## GaZn2AgTe4 in I-42m, No. 121
ML-r2SCAN+rVV10 results
Debye characteristic temperature from the first moment of the phonon spectrum: 235 K

## GaMgH5 in Pnma, No. 62
ML-r²SCAN results
Debye characteristic temperature from the first moment of the phonon spectrum: 1529 K

## Ca4N2S in Cmcm, No. 63
ML-r²SCAN results
Debye characteristic temperature from the first moment of the phonon spectrum: 476 K

## FeRuP in Pnma, No. 62
ML-r²SCAN results
Debye characteristic temperature from the first moment of the phonon spectrum: 467 K

## SrB2C2 in I4/mcm, No. 140
ML-r²SCAN results
Debye characteristic temperature from the first moment of the phonon spectrum: 1149 K

## K3BaSiH9 in Pm-3m
ML-r²SCAN results
Debye characteristic temperature from the first moment of the phonon spectrum: 1286 K

## Zr2Cl5 in Im-3m, No. 229
ML-r²SCAN results
Debye characteristic temperature from the first moment of the phonon spectrum: 345 K

## GaAg2BTe4 in I-4, No. 82
ML-r²SCAN results
Debye characteristic temperature from the first moment of the phonon spectrum: 302 K

## Hg3In6MnO14 in P-1, No. 2
ML-r²SCAN results
Debye characteristic temperature from the first moment of the phonon spectrum: 594 K

## SrK2F4 in P21/c, No. 14
ML-r²SCAN results
Debye characteristic temperature from the first moment of the phonon spectrum: 352 K

## Ca4OCl6 in P63mc
ML-r²SCAN results
Debye characteristic temperature from the first moment of the phonon spectrum: 351 K

## LaSc(BO3)2 in R-3
ML-r²SCAN results
Debye characteristic temperature from the first moment of the phonon spectrum: 958 K